Estimates, from a fitted model

Columns: ML-estimated C44 [GPa]; ML-estimated hardness [GPa]; ML-estimated atomic volume [Å³]
Dy2Sn3Ge2O13 = 58, 9.0, 12.2
Nd0.9Ho0.1 = 19, 0.51, 34
Fm-3m GaFeNi2 = 110, 2.28, 11.9
Mo3Sb4.79Te2.21 = 74, 4.38, 23
Co2Ti2O7 = 90, 11.7, 9.9
VTiTa = 39, 3.94, 16.7
Ga0.03Pd0.97 = 74, 0.83, 14.9
Al3.69Pt0.31 = 48, 3.76, 16.6
Y0.9La0.1Ag = 32, 1.65, 24
Mn(LiN)2 = 67, 5.7, 9.3
Pm-3m NaSrF3 = 25, 1.07, 15.1
TaSe1.96La0.04 = 17, 2.85, 22
In5Ga4N9 = 69, 10.5, 13.5
Mo3Sb6.07Te0.93 = 71, 4.66, 22
ScXe3OF7 = 9, 1.99, 18.9
GeB2Ru5 = 140, 11.8, 11.8